Surrogate-model predictions

Q: What does ML-r2SCAN+rVV10 give for B-terminated ScB2(11−21) (aluminium diboride structure) with a Tl(0001) overlayer (remark: this method has passed no lab check, and failed one on pairs that react)?
A: The W_sep is 1.44 J/m^2.

Q: What does ML-r2SCAN+rVV10 give for P-6m2 WC(11-20) on C2/m Ni3Sn4(100)?
A: The W_sep is 4.33 J/m^2.